Estimated by a model fitted to DFT

Crystal	Method	Remark	Result
P42/mnm Ti2N(111) on R-3m Y2C(0001)	ML-predicted r2SCAN+rVV10	-	work of separation (WoS) 2.47 J m⁻²
Ama2 Sr2SnS4(100) on R-3c LaAlO3(11-20)	ML-predicted r2SCAN+rVV10	-	work of separation (WoS) 0.75 J m⁻²
CoAl(110) on top of PtSn(10-10)	ML-predicted r2SCAN+rVV10	-	work of separation (WoS) 2.5 J m⁻²
Nb3Au(111) on top of FePt(100)	ML-predicted r2SCAN+rVV10	-	work of separation (WoS) 4.98 J m⁻²
Pnma HfSi(210) on Fm-3m BaS(100)	ML-predicted r2SCAN+rVV10	this method failed a lab check: work of separation	work of separation (WoS) 0.72 J m⁻²
Pb(111) on VSi-ended V3Si(001) (A15 structure)	ML-predicted r2SCAN+rVV10	this method has passed no lab check, and failed one on pairs that react	interfacial cleavage energy 2.09 J m⁻²
Nb(110) on top of Ca2Ge(001)	ML-predicted r2SCAN+rVV10	this method failed a lab check: work of separation	work of separation (WoS) 1.84 J m⁻²
P4/nmm ZrSiS(001) on I-42d SiO2(001)	ML-predicted r2SCAN+rVV10	this method failed a lab check: work of separation	work of separation (WoS) 1.23 J m⁻²